Formula & Symmetry & Functional & Imaginary part of the dielectric constant due to interband transitions at 1.25 eV \\
\hline
AgCuSnF$_{6}$ & P-31c, No. 163 & ML-DFT-r2SCAN & 0.76 \\